Estimates for ideal, clean interfaces

Formula & Functional & Remark & Result \\
\hline
cubic Nb$_{3}$Al$_{2}$C(100)/orthorhombic Nb$_{5}$B$_{6}$(010) junction & ML-r2SCAN+rVV10 & - & separation work 5.17 J/m^2 \\
P21/c Co2Al9(001) on P63/mmc Ho(0001) & ML-r2SCAN+rVV10 & - & separation work 3.09 J/m^2 \\
tetragonal YVO$_{4}$(100)/rhombohedral GeSb$_{2}$Te$_{4}$(0001) junction & ML-r2SCAN+rVV10 & - & separation work 0.31 J/m^2 \\
cubic RbI(100)/cubic RbGeI$_{3}$(100) junction & ML-r2SCAN+rVV10 & - & separation work 0.15 J/m^2 \\
Pm-3m NbIr3(110) on I4/mmm In(001) & ML-r2SCAN+rVV10 & - & separation work 3.68 J/m^2 \\
film of Ag(001) on WO$_{3}$(010) & ML-r2SCAN+rVV10 & this method failed a lab check: a work of adhesion's change between two substrates & ideal work of separation (W$_{sep}$) 0.65 J/m^2 \\
hexagonal PtSn(10$\bar{1}$0)/orthorhombic Cr$_{3}$C$_{2}$(001) junction & ML-r2SCAN+rVV10 & - & separation work 2.65 J/m^2 \\
film of Bi(0001) on OsO$_{2}$(101) & ML-r2SCAN+rVV10 & this method has passed no lab check, and failed one on pairs that react & ideal work of separation (W$_{sep}$) 0.92 J/m^2 \\
orthorhombic NiB(010)/hexagonal AuSn(10$\bar{1}$0) junction & ML-r2SCAN+rVV10 & - & separation work 1.61 J/m^2 \\
C2/m Ta2Te3(20-1) on Cmm2 V2MoO8(010) & ML-r2SCAN+rVV10 & this method failed a lab check: work of separation & separation work 0.36 J/m^2 \\
Fm-3m ScSb(100) on Pm-3m LuMg(100) & ML-r2SCAN+rVV10 & - & separation work 1.91 J/m^2 \\
cubic Mo$_{3}$Si(110)/cubic TiNiSn(110) junction & ML-r2SCAN+rVV10 & this method failed a lab check: work of separation & separation work 3.75 J/m^2 \\
cubic HoRh(100)/TiSi$_{2}$(111) (Fddd) junction & ML-r2SCAN+rVV10 & - & separation work 4.2 J/m^2 \\
film of Ba(110) on Ta$_{3}$N$_{5}$(011) & ML-r2SCAN+rVV10 & this method failed its lab check & ideal work of separation (W$_{sep}$) 1.97 J/m^2 \\
cubic MgCu$_{2}$(111)/cubic PbS(100) junction & ML-r2SCAN+rVV10 & this method failed a lab check: work of separation & separation work 1.4 J/m^2 \\
R-3m MoB2(10-14) on P6/mmm TiB2(10-11) & ML-r2SCAN+rVV10 & - & separation work 3.19 J/m^2 \\